Machine-learning estimates (not first-principles results).

Cd5 Cu1 Se6 (C2/m)
functional: ML-DFT (r2SCAN)
plasma frequency: 2.06 eV

Cu1 Ga1 Pd6 (P4/mmm)
functional: ML-DFT (r2SCAN)
plasma frequency: 5.43 eV

ScFe5Al7 (Imm2)
functional: ML-DFT (r2SCAN)
plasma frequency: 3.22 eV

Ga1 Ge1 Rh1 Ru1 (F$\bar{4}$3m)
functional: ML-DFT (r2SCAN)
plasma frequency: 4.42 eV

Ag1 La2 Sb4 (P$\bar{4}$m2)
functional: ML-r2SCAN+rVV10
plasma frequency: 4.46 eV

Au1 In1 La1 Mg2 (I4mm)
functional: ML-DFT (r2SCAN)
plasma frequency: 4.82 eV

Al1 Ir1 Ta1 (P4/nmm)
functional: ML-DFT (r2SCAN)
plasma frequency: 4.78 eV

Ga1 Ni1 Y1 (C2/m)
functional: ML-DFT (r2SCAN)
plasma frequency: 3.71 eV

Co4 Hf5 Ni1 (P4/mmm)
functional: ML-DFT (r2SCAN)
plasma frequency: 3.86 eV

Pt1 Rh1 W2 (P4/mmm)
functional: ML-DFT (r2SCAN)
plasma frequency: 6.39 eV

C1 Co6 Mn2 (Fm$\bar{3}$m)
functional: ML-r2SCAN, from the Fermi surface
mean plasma frequency: 3.52 eV

Au5 Y1 Zn1 (P4/mmm)
functional: ML-DFT (r2SCAN)
plasma frequency: 5.87 eV

Ga6 Sc5 Zr1 (Immm)
functional: ML-DFT (r2SCAN)
plasma frequency: 3.36 eV

Bi1 La5 O5 Sr3 (R32)
functional: ML-r2SCAN+rVV10
plasma frequency: 1.92 eV

Ti6Ga2Al (P-62m)
functional: ML-DFT (r2SCAN)
plasma frequency: 2.51 eV

Cu1 Rh3 Sr4 (Pmm2)
functional: ML-DFT (r2SCAN)
plasma frequency: 2.53 eV

Ba8PdIn2 (C2/m)
functional: ML-DFT (r2SCAN)
plasma frequency: 1.39 eV

B2 Mo1 Sc1 (Amm2)
functional: ML-DFT (r2SCAN)
plasma frequency: 4.09 eV

Ni2 Si1 Te4 (Pm)
functional: ML-r2SCAN+rVV10
plasma frequency: 2.68 eV

Ga2 Nd3 Pt10 Ti2 (I4/mmm)
functional: ML-DFT (r2SCAN)
plasma frequency: 3.04 eV

Au1 In1 Pd2 (P4/mmm)
functional: ML-DFT (r2SCAN)
plasma energy in r2SCAN: 4.35 eV

Cr11 Mo1 Rh2 Si2 (Fmmm)
functional: ML-DFT (r2SCAN)
plasma frequency: 2.04 eV

VNiSb (Pnma)
functional: ML-DFT (r2SCAN)
plasma frequency: 1.37 eV

Co5 La12 Pt1 (C2/m)
functional: ML-r2SCAN+rVV10
plasma frequency: 2.57 eV